Estimates, from a fitted model

Columns: ML-estimated E_g [electronvolts]; ML-estimated rigidity modulus [GPa]; ML-estimated polycrystalline bulk modulus [GPa]; ML-estimated Knoop hardness [HV]
Sc2ZnO4: 5.06 78 173 1020
CsAsGe3Se6: 1.85 11.4 18.6 157
TlCu1.65Fe0.35Se2: 0.71 16.8 41.2 127
Cr0.5Ga0.5PS4: 1.81 14.1 22.2 260
Al0.04Cd0.95Sb0.05S0.96: 2.31 17.4 59 155
Mg2.99Y0.01P2: 1.69 32.0 61 394
InKO2: 3.81 53 98 368
Al2Ba0.06O2.94: 8.04 125 214 1813